Surrogate-model predictions for known or invented materials:

Crystal  Functional  Result
AgInS2(110) grown on MoO3(100)  ML-r2SCAN+rVV10 with HSE06 band edges  valence band lineup (AgInS2 measured from MoO3) 2.59 eV
NaI(110) grown on MgTiO3(10-14), lattice match 2  ML-r2SCAN+rVV10 with HSE06 band edges  valence band lineup (NaI measured from MgTiO3) 1.95 eV
Pnma LaScO3(100) on Immm CsS(101)  ML-r2SCAN+rVV10 with HSE06 band edges  valence band lineup (LaScO3 measured from CsS) -1.07 eV
Fm-3m PbS(111) on P21 Te2O5(100)  ML-r2SCAN+rVV10 with HSE06 band edges  valence band lineup (PbS measured from Te2O5) 2.72 eV
BaSe(100) grown on AuI(001)  ML-r2SCAN+rVV10 with HSE06 band edges  valence band lineup (BaSe measured from AuI) 0.24 eV
Pm-3m RbCaF3(110) on Fm-3m YN(100)  ML-r2SCAN+rVV10 with HSE06 band edges  valence band lineup (RbCaF3 measured from YN) -5.84 eV
P21/c Ba3P14(10-1) on R-3c Al2O3(01-12)  ML-r2SCAN+rVV10 with HSE06 band edges  valence band lineup (Ba3P14 measured from Al2O3) 2.69 eV
Ge(110) grown on HgI2(001)  ML-r2SCAN+rVV10 with HSE06 band edges  valence band lineup (Ge measured from HgI2) 1.47 eV
Pnma SrZrO3(101) on I-42d CuGaTe2(110)  ML-r2SCAN+rVV10 with HSE06 band edges  valence band lineup (SrZrO3 measured from CuGaTe2) -2.96 eV
Pna21 MgGeN2(010) on P63mc ZnO(0001)B, fit 2  ML-r2SCAN+rVV10 with HSE06 band edges  valence band lineup (MgGeN2 measured from ZnO) 0.57 eV
I41/a AgTcO4(001) on Fd-3m Ge(110), fit 2  ML-r2SCAN+rVV10 with HSE06 band edges  valence band lineup (AgTcO4 measured from Ge) -2.44 eV
MgI2(0001) grown on hexagonal CdS(10-10)  ML-r2SCAN+rVV10 with HSE06 band edges  valence band lineup (MgI2 measured from CdS) -0.39 eV
Fm-3m BaSe(100) on P4/nmm LaSF(101), fit 2  ML-r2SCAN+rVV10 with HSE06 band edges  valence band lineup (BaSe measured from LaSF) 0.77 eV
HfO2(010) (Pbca) grown on CuRhO2(11-20)  ML-r2SCAN+rVV10 with HSE06 band edges  valence band lineup (HfO2 measured from CuRhO2) -2.33 eV
P4mm PbTiO3(210) on P212121 CdSe2H2(011)  ML-r2SCAN+rVV10 with HSE06 band edges  valence band lineup (PbTiO3 measured from CdSe2H2) -0.40 eV
SrMg2Bi2(0001) grown on Y2SiO5(11-1)  ML-r2SCAN+rVV10 with HSE06 band edges  valence band lineup (SrMg2Bi2 measured from Y2SiO5) 4.92 eV